# Learned estimates of DFT results for materials that may not exist (not calculations)

When a Bi2TeO5(100) [Aem2]/MgSiAs2(101) [I-42d] junction, fit 2 is calculated with ML-r2SCAN+rVV10 (remark: this method failed a lab check), the work of separation is 0.8 J m-2. We ran ML-r2SCAN+rVV10 on KSCN (potassium rhodanide) (Pnma, no. 62) and found that its hole effective mass is 2.6 mₑ. When glassy Si0.74La0.26O1.034N0.557 is calculated with ML-r2SCAN meta-GGA (remark: a learned potential made the glass), the predicted electronic band gap taking tail states into account is 3.3 eV. When La0.5Bi0.5Sc0.25Lu0.75O3/BaZrO3 on SrHf0.5Ti0.5O3(001) is calculated with an ML model of a dielectric-dependent hybrid+SOC (remark: this method failed a lab check), the barrier height for electrons going from La0.5Bi0.5Sc0.25Lu0.75O3 to BaZrO3 is 0.1 eV.